Machine-learning estimates, not calculations

- orthorhombic Cu2SnTe3 (121)/hexagonal Hf (10-11) stack: surrogate r2SCAN+rVV10 interfacial work of separation 2.7 J/m²
- cubic Fe (111)/AlB2-type YSi2 (10-11) stack: surrogate r2SCAN+rVV10 interfacial work of separation 3.4 J/m²
- cubic Rb3AuO (110)/orthorhombic Sb2S3 (100) stack: surrogate r2SCAN+rVV10 interfacial work of separation 0.6 J/m²
- tetragonal CoPt (001)/cubic AcH2 (110) stack: surrogate r2SCAN+rVV10 interfacial work of separation 1.9 J/m²
- anti-Ruddlesden-Popper Ca4P2O (001)/orthorhombic InBr (010) stack: surrogate r2SCAN+rVV10 interfacial work of separation 0.7 J/m²
- orthorhombic Ti9Se2 (100)/hexagonal Be (10-10) stack: surrogate r2SCAN+rVV10 interfacial work of separation 4 J/m²
- tetragonal Zr2Si (001)/orthorhombic PtGe2 (110) stack: surrogate r2SCAN+rVV10 interfacial work of separation 3.2 J/m²
- P63/mmc InGaO3(0001) on P63mc ZnO(11-20): surrogate r2SCAN+rVV10 interfacial work of separation 1.8 J/m²